Estimates, from a fitted model

Columns: ML-estimated band gap [eV]; ML-estimated average atomic volume [Å³]; ML-estimated Debye temperature θ_D [K]; ML-estimated formation enthalpy per atom [eV atom⁻¹]
Al6Te7S2: 2.42 30.0 210 -0.82
Pr$_{0.5}$La$_{0.5}$YTe$_3$: 0.73 32.5 198 -1.67
Fe$_2$W$_{0.85}$Ta$_{0.15}$O$_6$: 2.03 10.71 507 -1.94
Sr$_2$Sb$_7$HO$_{14}$: 2.95 16.69 242 -1.80
KGd(SeO$_3$)$_2$: 4.85 16.26 270 -1.99
Cu$_2$GeSe$_{2.5}$S$_{0.5}$: 1.05 21.0 255 -0.30
Eu$_{0.99}$Sr$_{0.01}$Sb$_2$S$_4$: 1.19 25.0 208 -0.90
CuGeSb$_3$Se$_7$: 0.97 25.5 188 -0.27
CrInSe3: 0.90 23.2 213 -0.68
Sr$_2$NdTaSi$_3$O$_{12}$: 5.14 13.60 459 -3.36
Rb0.9Cs0.1AsSe2: 1.81 32.2 143 -0.68
Be$_{0.9}$Pd$_{0.1}$O: 3.20 8.07 919 -2.80
Dy0.98Eu0.02H3O3: 5.63 8.69 411 -2.12
HgAl2Se2O0.05Te1.95: 1.92 28.2 193 -0.67
Cl$_{10}$Cs$_2$MnZn$_3$: 5.37 28.5 173 -1.75
Na$_3$PO$_3$Se: 4.25 15.78 354 -2.12
Rb2Ta4O11: 3.91 14.75 351 -2.97
B$_{0.05}$Ag$_{0.95}$O: 1.05 13.50 219 -0.23
Cu$_2$CdSn$_{0.2}$Ge$_{0.8}$S$_4$: 1.86 20.2 293 -0.51
Cs$_2$AgYBr$_6$: 4.26 35.1 139 -1.90
Ca$_2$TaN$_3$: 2.73 15.39 392 -1.42
AlP0.7Sb0.3: 1.86 22.7 418 -0.60
Dy$_2$Te$_{0.4}$S$_{2.6}$: 2.18 24.6 253 -2.23
Cs6Br4S: 3.97 42.9 124 -1.83
KFeGe$_5$O$_{12}$: 3.15 14.06 374 -1.94
Li$_2$GeBi$_2$Se$_6$: 0.95 24.8 193 -0.60
YH6N2Cl3: 5.64 13.73 289 -1.09
P2InCuSO10: 3.05 12.05 423 -1.93
Cd$_2$SiSe$_2$S$_2$: 2.65 24.4 214 -0.75
ZnHg$_3$(OBr$_2$)$_2$: 2.52 25.6 121 -0.80
LiCa2CI3N2: 4.13 24.8 188 -1.19
PbCrSi$_4$O$_{10}$: 3.41 13.31 468 -2.77